Estimated by a model fitted to DFT

With ML-estimated HSE06, we obtain for Sc occupying one Si site next to substitutional Ca on the Si site in 4H-SiC an energy gain upon Ca_Si(0) + Sc_Si(0) → Ca_Si–Sc_Si(0) of 0.38 eV.

With surrogate HSE06, we obtain for the Cr interstitial and the Ge_Ga substitutional defect side by side in wurtzite GaN in P63mc (remark: shallow levels aren't counted) a depth of the +3/+2 level below the CBM of 2.11 eV.

With ML-HSE06, we obtain for Ga in place of one As atom paired with Na in place of one Ga atom in zinc-blende GaAs in F-43m a binding energy (positive if they attract) (Ga_As(+1) + Na_Ga(-1) → Ga_As–Na_Ga(0)) of 1.37 eV.

Calculations on a nearest-neighbor pair of an iron atom occupying a silicon site and arsenic at a silicon site in β-Si3N4 with ML-estimated HSE06 (remark: shallow levels aren't counted) yield a -1/-3 ionization level above the VBM of 4.56 eV.

Calculations on substitutional Li on the Al site immediately neighbouring the Mn-on-Al substitution in wurtzite AlN in P63mc with ML-predicted HSE06 (remark: shallow levels aren't counted) yield a thermodynamic charge transition level (0/-1) from the valence band of 1.74 eV.

With ML-predicted HSE06, we obtain for one Mo atom in place of a host Cu atom adjacent to Y occupying one Cu site in Cu2O in Pn-3m a binding energy evaluated at mid-gap of -0.26 eV.

Calculations on the Mg_Sn-Nb_Sn pair in rutile SnO2 with surrogate HSE06 yield a binding energy with pair and constituents neutral of 2.91 eV.

Calculations on a nearest-neighbor pair of an extra, interstitial copper atom and platinum on the silicon site in silicon with ML-estimated HSE06 yield an association energy for Pt_Si(-1) + Cu_i(+1) → Pt_Si–Cu_i(0) of 0.85 eV.